Estimates, from a fitted model

Columns: ML-estimated resistivity [μΩ·cm]; ML-estimated volume per atom [Å³]; ML-estimated Debye θ [K]; ML-estimated thermal conductivity k [W m⁻¹ K⁻¹]
YbGe1.34Si0.66: 68 20.0 283 13
K0.95Ni1.86S0.5Se1.5 (I4/mmm): 259 20.0 219 2.6
Gd0.9Nd0.1Ni0.72Bi1.91: 101 25.0 183 8
Sb2 Sr1: 110 31.4 203 1.3
Sn0.5In0.5: 15.8 27.0 137 48
Ag2 Lu1 Pb1: 25.9 21.2 166 29
Au1 Pr1 Sb4 Si2: 91 25.0 217 7.1
Cr2 Ga1 Se3 Ti2: 357 17.16 326 2.4
Bi18 Cs5 K3 (P1): 87 37.8 118 8
SmPPt3: 105 17.38 217 8
SiBPd: 58 12.08 406 20
Au1 Ni4 Pr1 Sn16: 47.4 22.2 236 17
Cr1 La1 O1 P1: 1448 17.52 307 3.7
Cu2 Mo1 (P6/mmm): 20.9 12.93 395 41
Cu2 Ge7: 28.1 18.55 320 28
Co4 Ho1 La1: 77 16.26 235 11